Q: What does ML-r²SCAN+U shifted to the HSE06 gap give for CaTmCo4O7 (space group P1)?
A: The birefringence Δn at 589 nm is 0.41.

Q: What does ML-r²SCAN+rVV10 give for AlFe$_{4}$Co$_{2}$CuS$_{10}$ (space group #216)?
A: The F$_{vib}$(298 K) is 8 meV atom⁻¹.

Q: What does ML-r2SCAN give for Ca2AuPt3Sb4 (space group P-4m2)?
A: The T$_{vis}$ of a 10 nm film is 37.2 %.

Task: estimate the ML-r²SCAN+rVV10 result for melt-quenched amorphous Ge$_{16}$Se$_{7}$Te$_{77}$ (remark: a learned potential made the glass).
Answer: mean coordination 2.4

Task: estimate the ML-r²SCAN shifted to the HSE06 gap + spin-orbit coupling result for Ta$_{2}$Ir$_{2}$GaSb (space group #9).
Answer: direct absorption edge (α = 1 μm⁻¹) 1.67 eV

Q: What does ML-r²SCAN shifted to the HSE06 gap give for Na$_{3}$Sc$_{3}$TeS$_{8}$ (space group #166)?
A: The estimated optical absorption onset relative to E$_{g}$ is 0.237 eV.

Q: What does ML-r²SCAN+rVV10 give for a film of tetragonal BaTiO$_{3}$(110) on trigonal MgI$_{2}$(0001)?
A: The potential step due to the interface dipole is 0.12 eV.

Q: What does ML-r2SCAN give for Y$_{5}$As$_{2}$O$_{10}$Br (space group #12)?
A: The estimated smallest direct gap is 3.77 eV.